Machine-learning estimates, not calculations

Compound  Space group  System  Functional  Remark  Result
polar orthorhombic HfO2  -  B_Hf-S_O pair  ML-predicted HSE06  -  charge-conserving binding energy for B_Hf(-1) + S_O(0) → B_Hf–S_O(-1) 1.95 eV
4H-SiC  -  extra O atom between lattice sites paired with a single Co atom replacing C at nearest-neighbour distance  ML-predicted HSE06  -  reaction energy gain for Co_C(+3) + O_i(0) → Co_C–O_i(+3) 1.32 eV
alpha-Al2O3  -  nearest-neighbor pair of a missing Al atom and substitutional Sn on the Al sublattice  surrogate HSE06  shallow levels aren't counted  energy of the -2/-4 transition above the valence band top 6.94 eV
Si  Fd-3m  +1 state of interstitial Ru atoms, diamond-cubic  ML-r2SCAN  -  long-range migration barrier 0.93 eV